| formula | symmetry | theory | speed of sound (transverse waves) [km/s] |
|---|---|---|---|
| Pb<sub>2</sub>Y<sub>2</sub>O<sub>7</sub> | Fd-3m | ML-r2SCAN | 3.2 |